Estimates from a network trained on simulations for possibly hypothetical materials (not first-principles results).

ML-r2SCAN+U+rVV10 predicts that orthorhombic CuMo2NO10 (Imm2) has a bulk modulus of 45.7 GPa.